Values estimated by a neural network for real and hypothetical materials (not first-principles results).

1. interface between CuAu(101) and M′-fergusonite-type yttrium tantalate (010): ML-r²SCAN+rVV10 (remark: this method failed a lab check) Young's contact angle 125 degrees
2. interface between titanium nitride (001) and rutile-type ruthenium dioxide (101): ML-r²SCAN+rVV10 (remark: this method failed a lab check) Young's contact angle 58 degrees
3. interface between iridium(001) and scheelite-type hafnium germanate (001): ML-r²SCAN+rVV10 (remark: this method failed a lab check) Young's contact angle 122 degrees
4. interface between palladium(111) and cubic perovskite-type SrVO$_3$(110): ML-r²SCAN+rVV10 (remark: this method failed a lab check) Young's contact angle 109 degrees
5. interface between barium(110) and rock salt-type vanadium carbide (110): ML-r²SCAN+rVV10 (remark: this method failed a lab check) Young's contact angle 0 degrees
6. interface between copper(111) and zircon-type scandium phosphate (100): ML-r²SCAN+rVV10 (remark: this method failed a lab check) Young's contact angle 131 degrees
7. interface between sodium(110) and spinel-type magnesium aluminate (001): ML-r²SCAN+rVV10 (remark: this method failed a lab check) Young's contact angle 55 degrees
8. interface between scandium trialuminide (111) and orthorhombic perovskite-type calcium titanate (100): ML-r²SCAN+rVV10 (remark: this method failed a lab check) Young's contact angle 97 degrees
9. interface between cerium(001) and baryte-type barium sulfate (001): ML-r²SCAN+rVV10 (remark: this method failed a lab check) Young's contact angle 122 degrees
10. interface between ruthenium aluminide (110) and Mo-terminated rhombohedral MoB2-type molybdenum diboride (0001): ML-r²SCAN+rVV10 (remark: this method failed a lab check) Young's contact angle 32 degrees
11. K(110) on N-ended Ti3AlN(001) (antiperovskite structure): ML-r²SCAN+rVV10 (remark: this method failed a lab check) Young's contact angle 0 degrees
12. interface between tungsten(110) and Mg-terminated aluminium diboride-type magnesium diboride (0001): ML-r²SCAN+rVV10 (remark: this method failed a lab check) Young's contact angle 97 degrees
13. Pd(111) on NbN(001) (rock salt structure): ML-r²SCAN+rVV10 (remark: this method failed a lab check) Young's contact angle 51 degrees
14. interface between calcium(001) and Ti-terminated tetragonal perovskite-type lead titanate (100): ML-r²SCAN+rVV10 (remark: this method failed a lab check) Young's contact angle 0 degrees
15. Co(0001) on NiSi(111) (MnP structure): ML-r²SCAN+rVV10 (remark: this method failed a lab check) Young's contact angle 63 degrees
16. Al(111) on MgSiN2(100) (β-NaFeO2 structure): ML-r²SCAN+rVV10 (remark: this method failed a lab check) Young's contact angle 17 degrees
17. Pd(111) on CaO(001) (rock salt structure): ML-r²SCAN+rVV10 (remark: this method failed a lab check) Young's contact angle 113 degrees
18. interface between nickel(001) and berlinite-type gallium phosphate (01$\bar{1}$2): ML-r²SCAN+rVV10 (remark: this method failed a lab check) Young's contact angle 125 degrees
19. interface between zirconium(0001) and B-terminated aluminium diboride-type scandium diboride (0001): ML-r²SCAN+rVV10 (remark: this method failed a lab check) Young's contact angle 0 degrees
20. interface between cerium(111) and rock salt-type hafnium nitride (001): ML-r²SCAN+rVV10 (remark: this method failed a lab check) Young's contact angle 34 degrees
21. interface between antimony(0001) and spinel-type zinc aluminate (001): ML-r²SCAN+rVV10 (remark: this method failed a lab check) Young's contact angle 82 degrees
22. Sr(111) on CeO2(111) (fluorite structure): ML-r²SCAN+rVV10 (remark: this method failed a lab check) Young's contact angle 0 degrees
23. Bi(0001) on CeO2(110) (fluorite structure): ML-r²SCAN+rVV10 (remark: this method failed a lab check) Young's contact angle 65 degrees
24. interface between ruthenium aluminide (110) and ruthenium diboride-type osmium diboride (110): ML-r²SCAN+rVV10 (remark: this method failed a lab check) Young's contact angle 54 degrees